Estimated by a model fitted to DFT

- 4H-SiC, complex of chlorine substituting for silicon and magnesium replacing a silicon atom: surrogate HSE06 (remark: shallow levels aren't counted) (+2/+1) level measured from the valence band maximum 0.18 eV
- wurtzite AlN, Ge on Al's site next to Nb on Al's site: ML-estimated HSE06 neutral-state association energy 1.06 eV